# Machine-learning estimates for real and hypothetical materials (not first-principles results)

AlSb0.375As0.625/Hg0.25Zn0.75S0.75Te0.25 on a (001) Zn0.625Cd0.375Se substrate was studied in ML-HSE06 with spin–orbit coupling (remark: this method failed a lab check), where its valence band step from Hg0.25Zn0.75S0.75Te0.25 to AlAs0.625Sb0.375 equals 0.61 eV.
Within ML-HSE06 with spin–orbit coupling, GaSb0.875As0.125/In0.5Ga0.5As0.9375P0.0625 on a (110) InP substrate (remark: this method failed a lab check) is found to have a valence band step from In0.5Ga0.5As0.9375P0.0625 to GaAs0.125Sb0.875 of 0.80 eV.
Within ML-HSE06 with spin–orbit coupling, GaSb/In0.125Al0.875As0.375Sb0.625 on a (001) In0.75Al0.25As substrate (remark: this method failed a lab check) is found to have a valence band step from In0.125Al0.875As0.375Sb0.625 to GaSb of 0.67 eV.
Within ML-HSE06 with spin–orbit coupling, In0.1875Ga0.8125As0.625Sb0.375/Al0.375In0.625As on a (001) InP substrate (remark: this method failed a lab check) is found to have a valence band step from In0.625Al0.375As to In0.1875Ga0.8125As0.625Sb0.375 of 0.53 eV.